Estimates for ideal, clean interfaces

At the ML-r2SCAN+rVV10 level, cubic TiRe(111) on cubic Ti₃AlC(111) shows a work of separation of 5.1 J/m2. At the ML-r2SCAN+rVV10 level, Ir(111)/N-terminated Ti₃AlN(111) (remark: this method has passed no lab check, and failed one on pairs that react) shows a work of separation of 4.3 J/m2. At the ML-r2SCAN+rVV10 level, rhombohedral CuInO₂(011̄2) on cubic Na₂O(111) shows a work of separation of 0.6 J/m2. According to ML-r2SCAN+rVV10, cubic Ag(100) on rhombohedral Sr₂NI(112̄0) (remark: this method failed a lab check: work of separation) has a work of separation of 0.9 J/m2. According to ML-r2SCAN+rVV10, Ce(111)/MgSiN₂(100) (remark: this method failed its lab check) has a work of separation of 2.3 J/m2. According to ML-r2SCAN+rVV10, C2/m Y2Si2O7(110) on Fd-3m C(100) has a work of separation of 1.2 J/m2. According to ML-r2SCAN+rVV10, cubic YH₂(111) on cubic LaPt₂(111) has a work of separation of 1.9 J/m2. At the ML-r2SCAN+rVV10 level, orthorhombic TlAgTe(001) on orthorhombic AlTaO₄(010) shows a work of separation of 0.6 J/m2. According to ML-r2SCAN+rVV10, tetragonal CoPt(001) on cubic YPt₂(111) has a work of separation of 3.9 J/m2. According to ML-r2SCAN+rVV10, cubic Th(111) on hexagonal MoP(0001) has a work of separation of 3.8 J/m2. According to ML-r2SCAN+rVV10, I41/amd Mo2N(100) on Fd-3m LaRh2(110) has a work of separation of 3.2 J/m2. According to ML-r2SCAN+rVV10, monoclinic Ta₂Se₃(101̄) on orthorhombic W₂C(010) has a work of separation of 1.9 J/m2. According to ML-r2SCAN+rVV10, monoclinic Co₂Al₉(001) on tetragonal Cu₂ZnGeTe₄(001) (remark: this method failed a lab check: work of separation) has a work of separation of 1.6 J/m2. According to ML-r2SCAN+rVV10, cubic Mg₂Sn(110) on cubic Tl₂PtCl₆(100) has a work of separation of 0.8 J/m2. At the ML-r2SCAN+rVV10 level, P-3m1 MgBr2(0001) on R3c Ag3AsS3(11-20) shows a work of separation of 0.2 J/m2. At the ML-r2SCAN+rVV10 level, monoclinic MoO₂(010) on rhombohedral IrF₃(0001) (remark: this method failed a lab check: work of separation) shows a work of separation of 1.5 J/m2. At the ML-r2SCAN+rVV10 level, Pnma NiSi(001) on Cmcm SrSn(010) shows a work of separation of 1.6 J/m2. According to ML-r2SCAN+rVV10, Ce(111)/LiAlO₂(100) (remark: this method failed a lab check: a work of adhesion's change between two substrates) has a work of separation of 0.6 J/m2. According to ML-r2SCAN+rVV10, cubic CoGa(110) on cubic PdGa(110) has a work of separation of 2.9 J/m2. According to ML-r2SCAN+rVV10, orthorhombic BaBr₂(001) on hexagonal LaSeF(0001) has a work of separation of 0.6 J/m2. According to ML-r2SCAN+rVV10, cubic TmTl(110) on tetragonal ZrO₂(001) (remark: this method failed a lab check: work of separation) has a work of separation of 1.9 J/m2. According to ML-r2SCAN+rVV10, cubic LaRh₂(111) on rhombohedral B₆O(0001) (remark: this method failed a lab check: work of separation) has a work of separation of 4 J/m2. According to ML-r2SCAN+rVV10, trigonal Sc₂C(0001) on tetragonal Ga₂AsP(001) [zincblende (100)] (remark: this method failed a lab check: work of separation) has a work of separation of 2.6 J/m2. At the ML-r2SCAN+rVV10 level, orthorhombic BaAg₂(011) on tetragonal Nb₂₁S₈(110) shows a work of separation of 1.9 J/m2.